# Estimates from a network trained on simulations for possibly hypothetical materials (not simulated directly)

* RhNa9Si6O18 in R3: ML-DFT-r2SCAN mean lattice thermal conductivity with one isotope of each element at 300 K by the Boltzmann equation in r2SCAN 2.16 W/(m K)
* AgVO3 in R3c, at 300 K: ML-DFT-r2SCAN isotopically pure lattice thermal conductivity 2.24 W/(m K)
* barium yttrium oxide BaY2O6 in P-31m: ML-r²SCAN+rVV10 mean lattice thermal conductivity with one isotope of each element at 300 K by the Boltzmann equation in r2SCAN 3.8 W/(m K)
* Zn9Se4S3O2 in P-1, temperature: 300: ML-r²SCAN+rVV10 mean lattice thermal conductivity with one isotope of each element at 300 K by the Boltzmann equation in r2SCAN 5.8 W/(m K)